Estimates, from a fitted model

For each compound: ML-estimated energy gap [eV]; ML-estimated formation enthalpy per atom [eV/atom]; ML-estimated thermal conductivity [W/mK]; ML-estimated melting point [K]
K2Ge3 is 0.98 -0.23 1.38 874
MnCrSe4 is 0.88 -0.62 2.35 1193
CsCo5PbO9 is 1.21 -1.29 2.81 1570
Sr1.7Ca0.3SiO4 (P21/c, No. 14) is 6.61 -3.41 1.88 2062
Ge0.66Sn0.34S is 1.38 -0.43 1.01 888
La2Co2S2O3 is 1.49 -2.30 2.60 1772
Lu0.37Nd0.63AsO4 is 5.31 -2.68 5.3 1830
Bi4Ge2.3Si0.7O12 is 3.98 -1.77 2.06 1357
K2CuGeSe4 is 1.73 -0.81 0.82 913
Sb0.58TePb0.42 is 0.34 -0.21 0.77 875
CsGdPdS3 is 1.75 -1.54 1.22 1414
PS3N2F15 is 6.14 -1.67 0.97 223
KIn5Se0.5S7.5 (C2/m, No. 12) is 2.20 -0.87 1.53 1225
VCoAgO4 is 1.92 -1.65 1.62 1224
Na0.4K0.6AsO2 is 4.10 -1.72 1.52 794
La2NiPt3O10 is 1.65 -1.78 3.36 1821
Ni6P2W10O31 is 2.05 -1.92 4.07 1616
Na7V3Cu3Te2O18 is 2.35 -1.87 1.61 1099
Sn2Fe1.2Ti2.8O9F2 is 1.80 -2.62 1.81 1409
SrCuS2 (R-3m, No. 166) is 1.30 -1.29 1.63 1270
Cl4O2F6 is 4.19 -0.63 1.29 177
Na2GeCu2S4 is 2.42 -0.77 1.16 1058
SrGeP2 (I-42d, No. 122) is 1.63 -0.69 5.5 1362
Bi2Se2.65S0.35 (R-3m, No. 166) is 0.35 -0.30 0.93 973
K3.92Na0.08Hf3Se14 is 1.96 -1.12 1.02 1061
NaZnN is 1.43 -0.23 7.1 1212
SrCuTmS3 is 2.55 -1.92 1.61 1594
Sr0.06Ba0.94La2Sc2O7 is 5.24 -3.78 2.22 2382
Sm0.75Tm0.25VO4 is 3.57 -3.16 6.0 1972
Mn0.25Sb0.75O2 is 2.16 -1.70 8.1 1597
Cd0.5In2.25Ag0.15Tl0.1Te4 is 0.84 -0.41 0.76 980
Hf2Tl2PbSe6 is 0.88 -0.99 0.56 1293